NbBSb (Cmcm)
functional: ML-r2SCAN
K$_{0}$: 58 GPa

a-Se$_{46}$Ge$_{32}$Ga$_{11}$As$_{11}$
functional: an ML model of a learned potential
mass density (ρ): 4.7 g/cm^3

Y$_{2}$Si$_{2}$O$_{7}$(110)–CuAu(101) interface
functional: ML-r2SCAN+rVV10 with HSE06 band edges
E$_{c}$ − E$_{F}$ at the interface: 2.9 eV

Lu$_{7}$Hf$_{4}$FeO$_{20}$ (P-1)
functional: ML-r2SCAN+U
static dielectric constant ε$_{0}$: 19

amorphous Si47Ba25Al16Ta12 oxide
functional: ML-r2SCAN+rVV10
remark: a learned potential made the glass
elastic modulus: 61 GPa

Ca7SeCl12 (R-3)
functional: ML-r2SCAN+rVV10
electron effective mass: 1.1 m₀

ScGaF$_{6}$ (Fm-3m)
functional: ML-r2SCAN
effective mass of a hole (m*$_{h}$): 3.2 m₀

chromium metal (Im-3m), Ti in dilute solid solution
functional: ML-r2SCAN
heat of solution ΔH$_{sol}$ from the pure element: 0.4 eV

ZrO$_{2}$/FeGa interface
functional: ML-r2SCAN
remark: a learned potential made the glass
ideal work of separation with unrelaxed surfaces: 0.9 J/m2

C10H10Ag2O8S2 (P21/c)
functional: ML-r2SCAN+rVV10
predicted E$_{g}$: 2.8 eV

LaGaO$_{3}$(010)–CuZn(110) interface
functional: ML-r2SCAN+rVV10
remark: this method failed a lab check
ideal work of separation (W$_{sep}$): 2.0 J/m2

Bi$_{2}$TeS$_{2}$ (P321), sulfur on the tellurium site, optimal growth conditions for forming the defect
functional: ML-r2SCAN+rVV10 with HSE06 band edges
remark: further charges may be stable
formation energy with the Fermi level at midgap: 0.0 eV

amorphous Si₁₆.₂Ca₁₃.₂Zr₁₁.₅Al₁.₇O₂₉.₈N₂₇.₅
functional: ML-r2SCAN+rVV10
remark: a learned potential made the glass
mass density (ρ): 3.7 g/cm^3

Ba$_{3}$GeO$_{5}$ (Amm2)
functional: ML-r2SCAN
predicted E$_{g}$: 3.6 eV

CuYSrTe₂S (Cmcm)
functional: ML-r2SCAN+rVV10
elastic shear modulus: 31 GPa

HfMgZrZnSn$_{2}$O$_{12}$ (P-1)
functional: ML-r2SCAN+U+rVV10
predicted E$_{g}$: 2.4 eV